These calculated values have been blurred a little, so none is exact

ZrO2 in P21/c, Ta migration by the interstitial mechanism, monoclinic, charge +5 | approximate r²SCAN (remark: The lowest form's or the saddle's largest moves, in the smaller cell and then in HSE06, add up to over 0.8 Å, so HSE06's value is less sure) | E_mig along [1 0 1]: 2.22 eV
Ni in Fm-3m, B migration by the interstitial mechanism, fcc | approximate r²SCAN | E_mig for 3D diffusion: 0.91 eV